| Crystal | Symmetry | Case | Functional | Remark | Result |
|---|---|---|---|---|---|
| triclinic C20H20Br6O4PTe12 | P-1 | pair of Br_O and O_Br antisite defects, charge: 0 | ML-r2SCAN+rVV10 | - | energy to exchange two nearby atoms 2.99 eV |
| LaNi2(110)/Ho2O2Se(0001) stack | - | - | ML-r2SCAN+rVV10 with HSE06 band edges | this method failed a lab check; 4f levels left out | electron barrier 0.94 eV |
| a-W46As39Sb9S6 (at.%) | - | - | ML-r²SCAN | a learned potential made the glass | static dielectric constant 19.2 |
| Hf2Sb2S7 | Imm2 | - | ML-r²SCAN | - | mean electron effective mass 0.75 electron masses |
| CuAl2/GaSb(110) interface | - | - | ML-r²SCAN | - | interface energy 0.86 J/m² |
| tetragonal Cu2IBr | I-42d | - | ML-r2SCAN+rVV10 | - | estimated band gap 1.32 eV |
| MgIr2/Ga2AsP(110) interface | - | - | ML-r²SCAN | - | interface energy 0.53 J/m² |
| a-Ag33Ge67 (at.%) | - | - | ML-r²SCAN | a learned potential made the glass | static dielectric constant 26.5 |
| a-Si0.58Y0.25Al0.17O1.51N0.187 | - | - | ML-HSE06 | a learned potential made the glass | estimated gap with tail states 4.98 eV |
| Ibam SiS2(010) on I4/mmm Ba4As2O(001) | - | - | ML-r2SCAN+rVV10 | this method failed a lab check | work of separation 0.28 J/m² |
| rhombohedral Li2Ni3Ge2 | R3m | - | ML-r2SCAN+rVV10 | - | formation energy -0.32 eV per atom |
| a-Al0.56Ge0.44O0.878N0.561 | - | - | an ML model of a learned potential | - | density 3.53 g/cm³ |